# Machine-learning estimates (not first-principles results)

We ran ML-r²SCAN shifted to the HSE06 gap on CaMgZnHgF$_8$ (#139) and found that its theoretical maximum power conversion efficiency of a 0.5 μm thick solar cell from direct absorption is 0 %.